Estimates for ideal, clean interfaces

Q: What does estimated r2SCAN+rVV10 give for I-42d CuInSe2(110) covered by Pm-3m ScPd3(110) (remark: this method failed a lab check: work of separation)?
A: The work of separation is 2.28 J m-2.

Q: What does estimated r2SCAN+rVV10 give for P-3m1 MgI2(0001) covered by Pbcn Mo2C(101) (remark: this method failed a lab check: work of separation)?
A: The work of separation is 0.56 J m-2.

Q: What does estimated r2SCAN+rVV10 give for P4/nmm AgLaOS(001) covered by Fm-3m Cu(100) (remark: this method failed a lab check: work of separation)?
A: The work of separation is 1.84 J m-2.

Q: What does estimated r2SCAN+rVV10 give for Pbca ZnSb(001) covered by Fm-3m TiC(100) (remark: this method failed a lab check: work of separation)?
A: The work of separation is 0.99 J m-2.

Task: estimate the estimated r2SCAN+rVV10 result for Zr(0001) in contact with NiSi(210) (MnP type) (remark: this method has passed no lab check, and failed one on pairs that react).
Answer: work of separation 3.83 J m-2

Task: estimate the estimated r2SCAN+rVV10 result for C2/c SrGa4O7(001) covered by P6/mmm NbAu2(10-10) (remark: this method failed a lab check: work of separation).
Answer: work of separation 2.84 J m-2

Task: estimate the estimated r2SCAN+rVV10 result for Pm-3m HoMg(110) covered by Pm-3m ScRh3(111).
Answer: work of separation 3.37 J m-2

Q: What does estimated r2SCAN+rVV10 give for P-3m1 La2O2S(0001) covered by Fd-3m Gd2Sn2O7(110)?
A: The work of separation is 0.94 J m-2.

Q: What does estimated r2SCAN+rVV10 give for Fm-3m NiSi2(111) covered by Fm-3m Ir(111)?
A: The work of separation is 4.38 J m-2.

Q: What does estimated r2SCAN+rVV10 give for P-3m1 Sc2C(0001) covered by P63/mmc Ti3AlC2(0001)?
A: The work of separation is 3.14 J m-2.

Q: What does estimated r2SCAN+rVV10 give for Pnma Fe3C(010) covered by P63/mmc AuSn(0001)?
A: The work of separation is 3.18 J m-2.

Q: What does estimated r2SCAN+rVV10 give for P63/mmc Be(10-11) on I41/amd Sn(110)?
A: The work of separation is 1.72 J m-2.

Q: What does estimated r2SCAN+rVV10 give for Pnma TlAgTe(100) covered by F-43m ZnS(100)?
A: The work of separation is 0.69 J m-2.

Task: estimate the estimated r2SCAN+rVV10 result for Cmcm BaPd(010) covered by P63/mmc Nb2GaC(0001).
Answer: work of separation 2.03 J m-2

Q: What does estimated r2SCAN+rVV10 give for Pnma Mg2SiO4(010) covered by I4/mmm Ba2ZrS4(001)?
A: The work of separation is 1.29 J m-2.

Task: estimate the estimated r2SCAN+rVV10 result for Ce(111) in contact with Mg-terminated KMgF3(001) (cubic perovskite type) (remark: this method failed a lab check: a work of adhesion's change between two substrates).
Answer: work of separation 0.74 J m-2

Q: What does estimated r2SCAN+rVV10 give for P42/mnm FeGa3(001) covered by Imma BaAg2(011) (remark: this method failed a lab check: work of separation)?
A: The work of separation is 1.58 J m-2.

Q: What does estimated r2SCAN+rVV10 give for I41/amd Mo2N(001) covered by Pm-3m SmRh(100)?
A: The work of separation is 3.85 J m-2.

Q: What does estimated r2SCAN+rVV10 give for I4/mcm Mo5Ge3(101) covered by C2/m Pt3Si(110)?
A: The work of separation is 3.62 J m-2.

Q: What does estimated r2SCAN+rVV10 give for Mo(110) in contact with Mo-terminated MoB2(0001) (rhombohedral MoB2 type) (remark: this method has passed no lab check, and failed one on pairs that react)?
A: The work of separation is 5.29 J m-2.

Task: estimate the estimated r2SCAN+rVV10 result for Pnma Pt2Ge3(100) covered by P213 PtAl(111).
Answer: work of separation 3.21 J m-2

Q: What does estimated r2SCAN+rVV10 give for Pm-3m ScF3(100) covered by Pmc21 InGaN2(100) [wurtzite (11-20)]?
A: The work of separation is 1.48 J m-2.

Q: What does estimated r2SCAN+rVV10 give for Fm-3m Fe3Si(110) covered by Fm-3m YSe(100)?
A: The work of separation is 1.71 J m-2.

Q: What does estimated r2SCAN+rVV10 give for P42/mnm GeO2(100) covered by Pm-3m Ti3AlC(100) (remark: this method failed a lab check: work of separation)?
A: The work of separation is 3.86 J m-2.

Q: What does estimated r2SCAN+rVV10 give for Pm-3m MgPd(111) on R-3m MgAl2Se4(0001) (remark: this method failed a lab check: work of separation)?
A: The work of separation is 0.7 J m-2.

Task: estimate the estimated r2SCAN+rVV10 result for Cmcm ScSi(111) covered by P63/mmc WB2(0001).
Answer: work of separation 4.02 J m-2

Task: estimate the estimated r2SCAN+rVV10 result for Pnma LaCrO3(100) covered by Fd-3m LaPt2(110) (remark: this method failed a lab check: work of separation).
Answer: work of separation 2.52 J m-2

Task: estimate the estimated r2SCAN+rVV10 result for Al(111) in contact with ScN(001) (rock salt type) (remark: this method failed its lab check).
Answer: work of separation 1.17 J m-2

Task: estimate the estimated r2SCAN+rVV10 result for Fm-3m Li3Sb(111) on I-42d CuPN2(100).
Answer: work of separation 2.41 J m-2

Q: What does estimated r2SCAN+rVV10 give for Fd-3m YPt2(100) covered by Pm-3m TmMg(110)?
A: The work of separation is 3.34 J m-2.

Task: estimate the estimated r2SCAN+rVV10 result for I4/mmm Ba2SnO4(001) covered by P4/mmm CoPt(100) (remark: this method failed a lab check: work of separation).
Answer: work of separation 0.77 J m-2

Q: What does estimated r2SCAN+rVV10 give for I4/mmm In(101) covered by Pm-3m TmIn3(100)?
A: The work of separation is 1.51 J m-2.